amorphous Si67Sr33 oxynitride with 9% N
functional: ML-r2SCAN+rVV10
remark: a learned potential made the glass
modulus of elasticity: 70 GPa

La0.5Bi0.5LuO3/PbTi0.25Ge0.75O3 on a (001) LSAT substrate
functional: an ML model of a dielectric-dependent hybrid + spin-orbit coupling
remark: this method failed a lab check
Ec(PbTi0.25Ge0.75O3) - Ec(La0.5Bi0.5LuO3): -1.3 eV

Ba2LuBiO6 [R-3]
functional: ML-DFT-r2SCAN
ε(0): 24

Zn(0001) [P63/mmc]/Nb2GaC(10-10) [P63/mmc] interface
functional: ML-r2SCAN+rVV10
remark: this method failed a lab check
work of separation per unit area: 1.6 J/m²

Sc10Co6C [P-31m], (0001) surface
functional: ML-DFT-r2SCAN
E_surf: 1.2 J/m²

RuP2(010) [Pnnm]/TaN(10-11) [P-6m2] interface
functional: ML-r2SCAN+rVV10
remark: this method failed a lab check
work of separation per unit area: 3.8 J/m²

Ac2CoSnO6 [C2/m]
functional: ML-HSE06, on the structure from r2SCAN+U
ε∞: 4.3

In0.375Ga0.625As/Al0.25Ga0.75As0.375P0.625 on a (001) GaAs substrate
functional: ML-HSE06 + spin-orbit coupling
remark: this method failed a lab check
Ev(In0.375Ga0.625As) - Ev(Al0.25Ga0.75As0.375P0.625): 0.5 eV

K2CuVSe2S2(111) surface [C2]
functional: ML-DFT-r2SCAN
E_surf: 0.2 J/m²

FeAsS4 [P-1], single As ↔ Fe site swap, charge: 0
functional: ML-r2SCAN+U
total energy change on exchanging the positions of two nearby atoms: 1.8 eV

Na6NiO4 [Cmc21]
functional: ML-r2SCAN+U
estimated bandgap: 1.8 eV

Pd(110)–single-layer PbI2 interface
functional: ML-r2SCAN+rVV10 with HSE06 band edges
remark: this method failed a lab check
n-type SBH: 0.9 eV

K4GaTe3AsS2 [P-1]
functional: ML-DFT-r2SCAN
compression modulus: 14 GPa

Zr9C(130) surface [Cmcm]
functional: ML-r2SCAN+rVV10
E_vac − EF: 3.6 eV

Na on InAs(110)
functional: ML-DFT-r2SCAN
interface energy E_int: -1.0 J/m²

Fm-3m BaTe(100) on Pca21 HfO2(100)
functional: ML-r2SCAN+rVV10
remark: this method failed a lab check
work of separation per unit area: 0.7 J/m²